Estimated by a model fitted to DFT

zinc-blende GaAs (space group F-43m), interstitial F next to interstitial O; ML-estimated DFT-HSE06; binding energy (positive if they attract) (F_i(-1) + O_i(0) → F_i–O_i(-1)) 0.39 eV
hexagonal gallium mononitride, Ta_Ga–Fe_Ga; ML-predicted DFT-HSE06; binding energy (positive if they attract) (Fe_Ga(0) + Ta_Ga(+2) → Fe_Ga–Ta_Ga(+2)) 0.11 eV
monoclinic zirconium(IV) oxide (space group P2_1/c), H_i–W_Zr; estimated DFT-HSE06; binding energy (positive if they attract) (W_Zr(+1) + H_i(-1) → W_Zr–H_i(0)) 1.1 eV
hexagonal boron nitride, Li_i–B_N; ML-DFT-HSE06; binding energy (positive if they attract) (between neutral defects) 3.52 eV
alpha-aluminum(III) oxide, Sr_Al–F_O; estimated DFT-HSE06; binding energy (positive if they attract) (Fermi level at mid-gap) 1.1 eV
ZrSiO4 (space group I41/amd), N on O's site next to interstitial vanadium (V, which isn't a vacancy); surrogate DFT-HSE06; binding energy (positive if they attract) (N_O(-1) + vanadium_i(0) → N_O–vanadium_i(-1)) 0.5 eV
wurtzite zinc monoxide, Si_Zn–F_O; ML-DFT-HSE06; binding energy (positive if they attract) (F_O(+1) + Si_Zn(+2) → F_O–Si_Zn(+3)) -1.35 eV
bixbyite In2O3 (space group Ia-3), interstitial Li next to interstitial O; ML-predicted DFT-HSE06; binding energy (positive if they attract) (Fermi level at the conduction band's bottom) 1.27 eV
anatase (titanium(IV) oxide), Sn_Ti–Ga_Ti; ML-predicted DFT-HSE06; binding energy (positive if they attract) (Fermi level at mid-gap) 0.03 eV
zinc-blende indium monophosphide (space group F-43m), Sc_In–F_P; ML-predicted DFT-HSE06; binding energy (positive if they attract) (F_P(+2) + Sc_In(0) → F_P–Sc_In(+2)) 0.39 eV
diamond-cubic Ge (space group Fd-3m), interstitial Li next to interstitial Na; ML-estimated DFT-HSE06; binding energy (positive if they attract) (Fermi level at the valence band's top) -0.2 eV
zinc-blende cadmium(II) telluride (space group F-43m), Cd_i–Li_Cd; ML-estimated DFT-HSE06; binding energy (positive if they attract) (between neutral defects) 2.38 eV
diamond cubic elemental silicon, Cu_i–Cl_Si; ML-estimated DFT-HSE06; binding energy (positive if they attract) (Fermi level at the conduction band's bottom) 1.44 eV
B1 magnesium monoxide, Be_i–Na_Mg; ML-DFT-HSE06; binding energy (positive if they attract) (Na_Mg(-1) + Be_i(0) → Na_Mg–Be_i(-1)) 0.22 eV
quartz-type germanium(IV) oxide, Te_O–Al_Ge; surrogate DFT-HSE06; binding energy (positive if they attract) (Fermi level at mid-gap) 0.62 eV
zinc-blende SiGe, Se_Ge–In_Ge, an ordered alloy; surrogate DFT-HSE06; binding energy (positive if they attract) (Fermi level at mid-gap) 0.7 eV
cubic scandium sesquioxide, H_i–Sr_Sc; ML-estimated DFT-HSE06; binding energy (positive if they attract) (Sr_Sc(-1) + H_i(-1) → Sr_Sc–H_i(-2)) -0.11 eV
4H-SiC (space group P63mc), C on Si's site next to Se on C's site; surrogate DFT-HSE06; binding energy (positive if they attract) (C_Si(0) + Se_C(+1) → C_Si–Se_C(+1)) 1.82 eV
Si2N2O (space group Cmc21), Mg on Si's site next to O on N's site; ML-predicted DFT-HSE06; binding energy (positive if they attract) (Mg_Si(-2) + O_N(-1) → Mg_Si–O_N(-3)) -0.51 eV
zinc-blende gallium monophosphide (space group F-43m), N_P–Ag_Ga; ML-predicted DFT-HSE06; binding energy (positive if they attract) (Ag_Ga(-1) + N_P(0) → Ag_Ga–N_P(-1)) 0.51 eV
α-quartz silicon(IV) oxide, O_i–Na_i; ML-estimated DFT-HSE06; binding energy (positive if they attract) (Na_i(+1) + O_i(-2) → Na_i–O_i(-1)) 2.9 eV
2H-moly disulfide, Cu_i–W_Mo; surrogate DFT-HSE06; binding energy (positive if they attract) (Fermi level at mid-gap) -0.02 eV
Cu2O (red copper oxide) (space group Pn-3m), Ga_Cu–Cl_O; ML-estimated DFT-HSE06; binding energy (positive if they attract) (Cl_O(+1) + Ga_Cu(0) → Cl_O–Ga_Cu(+1)) 0.75 eV
rutile tin(IV) oxide, defect pair of an interstitial vanadium atom and Mg incorporated on the Sn sublattice; ML-DFT-HSE06; binding energy (positive if they attract) (Mg_Sn(-2) + vanadium_i(+3) → Mg_Sn–vanadium_i(+1)) 3.7 eV